Estimated by a model fitted to DFT

Formula; Space group; Case; Theory; Result
o-HfO2; Pca21; Sc substituting for Hf paired with substitutional Si on the Hf sublattice; ML-predicted HSE06; energy lowering upon pairing, Sc_Hf(-1) + Si_Hf(-1) → Sc_Hf–Si_Hf(-2) 0.06 eV
bixbyite In2O3; Ia-3; beryllium in place of one indium atom next to a nickel interstitial; surrogate HSE06; energy lowering upon pairing, Be_In(0) + Ni_i(+2) → Be_In–Ni_i(+2) 1.04 eV
diamond cubic Si; Fd-3m; vanadium (V, which isn't a vacancy) on Si's site next to interstitial Be; estimated hybrid DFT (HSE06); E_b (energy released on pairing) for (vanadium_Si-Be_i) (q = 0) from vanadium_Si (q = 0) + Be_i (q = 0) 0.81 eV
diamond (C); -; Be on C's site next to interstitial Co; ML-HSE06; fixed-charge binding energy for Be_C(-2) + Co_i(+1) → Be_C–Co_i(-1) 3.57 eV